Machine-learning estimates, not calculations

When an interstitial Ni atom paired with Mg at a site normally held by Al at nearest-neighbour distance in corundum (Al2O3) is calculated with ML-estimated HSE06, the charge-neutral pair binding energy is 4.42 eV.
We ran ML-estimated HSE06 on interstitial H next to interstitial Zn in wurtzite ZnO (remark: shallow levels aren't counted) and found that its thermodynamic charge transition level (+3/+1) from the valence band is 2.21 eV.
When O on Al's site next to Ta on Al's site in rhombohedral LaAlO3 is calculated with ML-estimated HSE06 (remark: shallow levels aren't counted), the ε(0/-1) referenced to the valence band edge is 3.83 eV.
When As_Si with a neighbouring V_Si with charge +3 in 4H-SiC is calculated with estimated HSE06, the migration barrier is 6.59 eV.
We ran surrogate r2SCAN on the Ge_Zn-V_Zn pair carrying total charge 0 in zinc-blende ZnS and found that its activation energy for migration is 1.82 eV.
When the P_O-V_O pair in monoclinic HfO2 in P21/c is calculated with ML-predicted HSE06, the binding energy (positive if they attract) (between neutral defects) is 2.7 eV.
When the 1NN complex of the Cr interstitial with one Be atom in place of a host Zn atom in InGaZnO4 in P2/m (an ordered alloy) is calculated with ML-predicted HSE06 (remark: shallow levels aren't counted), the ε(+1/0) referenced to the valence band edge is 2.87 eV.
We ran ML-HSE06 on As on O's site next to Cu on Ce's site in ceria (CeO2) and found that its binding energy (positive if they attract) (As_O(-1) + Cu_Ce(-3) → As_O–Cu_Ce(-4)) is 1.03 eV.
When the 1NN complex of an interstitial Fe atom with one F atom in place of a host Si atom in diamond cubic Si in Fd-3m is calculated with surrogate HSE06, the E_B (neutral) is 1.62 eV.
We ran estimated r2SCAN on S_int, q = +1 in Si3N4 (β-phase) and found that its migration energy is 0.8 eV.
When the N_As substitutional defect paired with Al at a site normally held by Ga at nearest-neighbour distance in ZB GaAs is calculated with ML-HSE06, the binding energy when E_F lies at the conduction band's bottom is 0.27 eV.
We ran ML-HSE06 on one As atom in place of a host Zr atom next to Ga substituting for Zr in monoclinic ZrO2 and found that its defect-pair binding energy for As_Zr(-1) + Ga_Zr(-1) → As_Zr–Ga_Zr(-2) is 0.15 eV.